Rough figures, taken from calculations and perturbed at random

ferroelectric orthorhombic HfO2, magnesium on the hafnium site complexed with an oxygen vacancy by approximate HSE06 -> binding energy E_b (energy released on pairing) for (Mg_Hf–V_O)⁴⁻ formed from Mg_Hf²⁻ + V_O²⁻ -0.55 eV
rhombohedral LaAlO3 (space group R-3c), Ca on La's site next to N on O's site by approximate HSE06 -> binding energy E_b (energy released on pairing) for (Ca_La–N_O)⁻ formed from Ca_La⁻ + N_O⁰ 0.23 eV
GaN, carbon on the gallium site complexed with carbon on the nitrogen site by approximate HSE06 (remark: the host may rearrange around C_Ga–C_N(+4); C_Ga–C_N(+4) may not be converged; the host may rearrange around C_N(+3)) -> binding energy E_b (energy released on pairing) for p-type limit, E_F = E_v 2.85 eV
4H-SiC, magnesium on the silicon site complexed with vanadium on the silicon site by approximate HSE06 -> binding energy E_b (energy released on pairing) for neutral defects 1.26 eV
quartz (SiO2) (space group P3221), boron on the silicon site complexed with the lithium interstitial by approximate HSE06 -> binding energy E_b (energy released on pairing) for (B_Si–Li_i)⁺ formed from B_Si⁰ + Li_i⁺ 0.45 eV
InGaZnO4 (space group P2/m), Li on Zn's site next to interstitial H, an ordered alloy by approximate HSE06 -> binding energy E_b (energy released on pairing) for neutral defects 3.18 eV
theta-Al2O3 (space group C2/m), gallium on the aluminum site complexed with magnesium on the aluminum site by approximate HSE06 -> binding energy E_b (energy released on pairing) for (Ga_Al–Mg_Al)⁺ formed from Ga_Al⁰ + Mg_Al⁺ -0.09 eV
diamond cubic Si (space group Fd-3m), Ge on Si's site next to N on Si's site by approximate HSE06 -> binding energy E_b (energy released on pairing) for (Ge_Si–N_Si)⁻ formed from Ge_Si⁰ + N_Si⁻ 0.63 eV
AlN, magnesium on the aluminum site complexed with an aluminum vacancy by approximate HSE06 (remark: Mg_Al–v_Al(+2) can rearrange into a lower defect; the host may rearrange around Mg_Al–v_Al(+2); Mg_Al–v_Al can rearrange into a lower defect; v_Al can rearrange into a lower defect) -> binding energy E_b (energy released on pairing) for (Mg_Al–V_Al)²⁺ formed from Mg_Al⁰ + V_Al⁺ + h⁺ 0.53 eV
HfZrO4 (space group Pc), magnesium on the hafnium site complexed with an oxygen vacancy, ordered alloy by approximate HSE06 (remark: the host may rearrange around Mg_Hf–v_O(+2); a lower state of Mg_Hf–v_O(+2) may be missing; the host may rearrange around Mg_Hf(0)) -> binding energy E_b (energy released on pairing) for (Mg_Hf–V_O)²⁺ formed from Mg_Hf⁰ + V_O²⁺ 2 eV
Ge, substitutional aluminum complexed with substitutional bismuth by approximate HSE06 -> binding energy E_b (energy released on pairing) for (Al_Ge–Bi_Ge)⁰ formed from Al_Ge⁻ + Bi_Ge⁺ 0.51 eV
ZnO, indium on the zinc site complexed with magnesium on the zinc site by approximate HSE06 -> binding energy E_b (energy released on pairing) for (In_Zn–Mg_Zn)⁺ formed from In_Zn⁺ + Mg_Zn⁰ -0.24 eV
C (space group Fd-3m), As on C's site next to Mg on C's site by approximate HSE06 -> binding energy E_b (energy released on pairing) for p-type limit, E_F = E_v 1.38 eV
MgO, boron on the magnesium site complexed with scandium on the magnesium site by approximate HSE06 (remark: B_Mg–Sc_Mg(-2) has rearranged away from the named sites; some electrons of B_Mg(-2) may be the host's own) -> binding energy E_b (energy released on pairing) for (B_Mg–Sc_Mg)²⁻ formed from B_Mg²⁻ + Sc_Mg⁰ 1.91 eV
tetragonal SrTiO3, scandium on the titanium site complexed with a strontium vacancy by approximate HSE06 (remark: sensitive to the host's soft mode; the perfect host can distort, which the reference lacks; the host may rearrange around Sc_Ti–v_Sr(0); the host may rearrange around v_Sr(0)) -> binding energy E_b (energy released on pairing) for (Sc_Ti–V_Sr)⁰ formed from Sc_Ti⁻ + V_Sr⁰ + h⁺ 0.63 eV
zinc-blende BN, hydrogen interstitial complexed with the hydrogen interstitial by approximate HSE06 -> binding energy E_b (energy released on pairing) for E_F = E_v + E_g/2 1.16 eV
cubic Sc2O3, aluminum on the scandium site complexed with magnesium on the scandium site by approximate HSE06 (remark: the host may rearrange around Al_Sc–Mg_Sc(+1); the host may rearrange around Mg_Sc(+1)) -> binding energy E_b (energy released on pairing) for (Al_Sc–Mg_Sc)⁺ formed from Al_Sc⁰ + Mg_Sc⁺ 0.68 eV
hexagonal La2O3, hafnium on the lanthanum site complexed with a lanthanum vacancy by approximate HSE06 (remark: Hf_La–v_La(-4) may not be converged) -> binding energy E_b (energy released on pairing) for (Hf_La–V_La)⁴⁻ formed from Hf_La⁻ + V_La³⁻ 0.52 eV
monoclinic ZrO2 (space group P21/c), Mg on Zr's site next to Si on Zr's site by approximate HSE06 (remark: the host may rearrange around Mg_Zr–Si_Zr(+1); a lower state of Mg_Zr–Si_Zr(+1) may be missing) -> binding energy E_b (energy released on pairing) for (Mg_Zr–Si_Zr)⁺ formed from Mg_Zr⁰ + Si_Zr⁺ 1.03 eV
zinc-blende CdTe (space group F-43m), As on Te's site next to a vacancy of Te by approximate HSE06 (remark: the host may rearrange around As_Te–v_Te(-1)) -> binding energy E_b (energy released on pairing) for (As_Te–V_Te)⁻ formed from As_Te⁻ + V_Te⁰ -0.05 eV
β-Ga2O3 (space group C2/m), Li on Ga's site next to interstitial H by approximate HSE06 -> binding energy E_b (energy released on pairing) for neutral defects 4.15 eV
bixbyite In2O3 (space group Ia-3), germanium on the indium site complexed with tungsten on the indium site by approximate HSE06 -> binding energy E_b (energy released on pairing) for (Ge_In–W_In)²⁺ formed from Ge_In⁺ + W_In³⁺ + 2 e⁻ -0.42 eV
ZnSe, lithium on the zinc site complexed with a zinc vacancy by approximate HSE06 (remark: Li_Zn–v_Zn can rearrange into a lower defect) -> binding energy E_b (energy released on pairing) for (Li_Zn–V_Zn)²⁻ formed from Li_Zn⁻ + V_Zn⁻ -0.32 eV
2H-WSe2 (space group P63/mmc), Cl on Se's site next to P on Se's site by approximate HSE06 -> binding energy E_b (energy released on pairing) for neutral defects 1.55 eV
InP, zinc on the indium site complexed with the hydrogen interstitial by approximate HSE06 -> binding energy E_b (energy released on pairing) for p-type limit, E_F = E_v 0.61 eV
2H-WS2 (space group P63/mmc), carbon on the sulfur site complexed with a tungsten vacancy by approximate HSE06 -> binding energy E_b (energy released on pairing) for (C_S–V_W)²⁻ formed from C_S⁻ + V_W⁻ 0.43 eV
CuAu-I ordered InGaAs2, tin on the indium site complexed with an arsenic vacancy, ordered alloy by approximate HSE06 -> binding energy E_b (energy released on pairing) for n-type limit, E_F = E_c 0.29 eV
HfSiO4 (space group I41/amd), P on Si's site next to Y on Hf's site by approximate HSE06 -> binding energy E_b (energy released on pairing) for E_F = E_v + E_g/2 0.56 eV